RbErZnSe3 in Cmcm by ML-r²SCAN+rVV10 → vibrational free energy at 298 K -48 meV atom⁻¹
Y4HfO8 in Pnma by ML-r2SCAN meta-GGA → vibrational free energy at 298 K 34 meV atom⁻¹